Estimates for ideal, clean interfaces

Formula  Theory  Work of separation [J/m²]
Cmcm TaB(010) on P6/mmm CoSn(10-10)  ML-predicted r2SCAN+rVV10  4.22